Estimates from a network trained on simulations for known or invented materials (not simulated directly).

PtSi/amorphous Al2O3 gate stack; ML-r2SCAN meta-GGA (remark: a learned potential made the glass; this method failed a lab check); Φm,eff: 4.49 eV
W4ScRb5O16 (P-42m, no. 111); ML-r2SCAN meta-GGA; E_form: -2.50 eV per atom